Compound  Space group  Method  Remark  Result
(101) Li$_{17}$MnN$_6$ surface  Immm  ML-r2SCAN meta-GGA  -  specific surface energy 0.58 J m⁻²
Fd-3m SrPd2(100) on F-43m CdSe(110), fit 2  -  ML-r2SCAN+rVV10 with HSE06 band edges  this method failed a lab check  electron barrier height -0.09 eV
(0001) Ti$_2$CrGa$_6$Si$_9$O$_3$ surface  P3m1  ML-r2SCAN meta-GGA  -  work function Φ 5.37 eV
Ba$_4$Mg$_4$Sc$_3$FeCu$_3$Pt  Cm  ML-r2SCAN meta-GGA  -  shear modulus G 13.7 GPa
Ag$_4$ZnAl$_7$  P-6m2  ML-r2SCAN meta-GGA  -  estimated electronic band gap 0.00 eV
(130) Ta$_2$NbGa$_3$Ni$_3$ surface  Imma  ML-r2SCAN meta-GGA  -  specific surface energy 2.33 J m⁻²
LiCd$_2$GaS$_4$  I-42m  ML-r2SCAN meta-GGA  -  effective hole mass 1.04 m0
amorphous HfO$_2$-Al$_2$O$_3$-SrO (molar ratio 68.9:11.1:20)  -  ML-r2SCAN+rVV10  a learned potential made the glass  Young's modulus of elasticity 121 GPa